A fitted model's guesses for materials that may not exist (not calculations):

We ran ML-r²SCAN+rVV10 on the (110) face of BaH4Se3 (space group Pmc21) and found that its ionization energy is 5.75 eV.
When cubic BP(110)/fcc Cu(110), fit 2 is calculated with ML-r²SCAN+rVV10 (remark: this method failed a lab check), the work of separation is 2.40 J/m².
We ran ML-r²SCAN+rVV10 with HSE06 band edges on the trigonal Ni2In3(01-11)/orthorhombic SrHfO3(010) interface (remark: this method failed a lab check) and found that its electron barrier is 2.24 eV.
When Ba4Ta2O9 (space group P-62m) is calculated with ML-HSE06 hybrid DFT, the electronic permittivity is 3.51.
When the D022 NbGa3(101)/cubic PbTe(100) interface is calculated with ML-r²SCAN+rVV10 with HSE06 band edges (remark: this method failed a lab check), the electron barrier is -0.22 eV.
When HfGa3 on GaN(000-1) is calculated with ML-r²SCAN with HSE06 band edges (remark: this method failed a lab check), the electron barrier is 0.72 eV.
When Au2Cr8NpS16Sc (space group Pc) is calculated with ML-r2SCAN meta-GGA (remark: without LO-TO splitting), the highest zone-center phonon is 397 cm⁻¹.
We ran ML-r2SCAN meta-GGA on amorphous Ta43Ti57 (remark: a learned potential made the glass) and found that its formation energy is 0.14 eV/atom.
We ran ML-HSE06 with spin–orbit coupling on an In0.375Ga0.625As0.5625Sb0.4375/AlGaAs (Al content 6.25%) heterostructure, (110) orientation, at the in-plane lattice constant of InP (remark: this method failed a lab check) and found that its electron barrier from the first layer into the second is -0.24 eV.
We ran ML-RPBE on the (110) face of AlLa2Mg (space group Fm-3m) and found that its adsorption energy of HCOO by RPBE is -3.13 eV.
When YZn on top of Si(100), with segregated As is calculated with ML-r2SCAN meta-GGA, the interface energy is -0.50 J/m².
We ran ML-r²SCAN+rVV10 with HSE06 band edges on a film of cubic Cs2TeCl6(100) on rhombohedral LaAlO3(11-20) and found that its valence offset (film less substrate) is 0.30 eV.
When As4Ca3Ge2 (space group P21/c) is calculated with ML-r2SCAN meta-GGA, the electronic permittivity by r2SCAN is 10.3.
We ran ML-r2SCAN meta-GGA on MoO48Sc7W12 (space group P1) and found that its bulk modulus is 31.4 GPa.
We ran ML-r²SCAN+rVV10 on the TiN(110)–single-layer GaS interface and found that its unrelaxed work of separation is 1.87 J/m².
When Dy2O7Si2 (space group P21/c) is calculated with ML-r2SCAN meta-GGA (remark: without LO-TO splitting), the highest zone-center phonon is 1117 cm⁻¹.
We ran ML-HSE06 hybrid DFT on Be2C (space group Fm-3m) and found that its formation energy is -0.22 eV per atom.
We ran ML-r2SCAN meta-GGA on a neutral vacancy on the Co sublattice in BeCo2GeS4 (space group I41/a) (under cobalt-rich conditions) and found that its formation energy is 0.97 eV.
When P on the Ga site in chalcopyrite AlGaP2 (growth conditions most conducive to defect formation) is calculated with ML-r²SCAN with HSE06 band edges (remark: further charges may be stable), the formation energy with Fermi level in mid gap is 1.74 eV.
We ran ML-r²SCAN+rVV10 on a-Zr-Si-Sr-Hf-O-N (cation ratio Zr:Si:Sr:Hf = 58:17:13:12, N/(N+O) = 0.17) (remark: a learned potential made the glass) and found that its formation energy is -3.16 eV/atom.
When a-Nb–Ge–Se (24 at.% Nb, 28 at.% Ge and 48 at.% Se) is calculated with ML-r2SCAN meta-GGA (remark: a learned potential made the glass), the static dielectric constant is 17.3.
We ran ML-r²SCAN with HSE06 band edges on ZrCr2 on top of 6H-SiC(000-1) (remark: this method failed a lab check) and found that its electron barrier is 1.46 eV.
We ran ML-r²SCAN with HSE06 band edges on Ga on Ti's site in Cu2TiSe3 (space group C2/m) (remark: further charges may be stable) and found that its transition level above valence band (0/-1) is 0.07 eV.
We ran ML-r²SCAN+rVV10 on BeI4Rb2 (space group P21/m) and found that its electron effective mass is 0.43 electron masses.